# Neural-network predictions for known or invented materials

| Crystal | Symmetry | Theory | Reflectance dip wavelength [nm] |
|---|---|---|---|
| Mn2IrAuN | P4/mmm, tetragonal | ML-r²SCAN | 508 |
| Hf14Sc10Zn7N8 | P4/mmm, tetragonal | ML-r²SCAN | 583 |
| TaNi3Al2 | P4/mmm, tetragonal | ML-r²SCAN | 588 |
| ordered Ta0.5Nb0.5P | Imm2, orthorhombic | ML-r²SCAN | 499 |
| Sr3PdGa10 | Pmmm, orthorhombic | ML-r²SCAN | 524 |
| Nb5RuPt4 | Pmma | ML-r²SCAN | 473 |
| ScTaRh6 | P4/mmm, tetragonal | ML-r²SCAN | 519 |
| Y7Mg2In3Ni50 | Pm, monoclinic | ML-r²SCAN | 492 |
| Zr3Ga14Cu5Bi28Rh21 | Pmmm, orthorhombic | ML-r²SCAN | 487 |
| La2RhPdIn4 | Amm2, orthorhombic | ML-r²SCAN | 588 |
| Sc2Rh5SiB2 | P4/mbm, tetragonal | ML-r²SCAN | 515 |
| La4AuSi | P4/mmm, tetragonal | ML-r²SCAN | 552 |
| Ca2NiCu | R3m | ML-r2SCAN+rVV10 | 564 |
| Y3IrSn2 | Pnma, orthorhombic | ML-r²SCAN | 470 |
| Ti3Cu2Ga4 | C2/m, monoclinic | ML-r²SCAN | 456 |
| ZrTi2Ru | Immm, orthorhombic | ML-r²SCAN | 429 |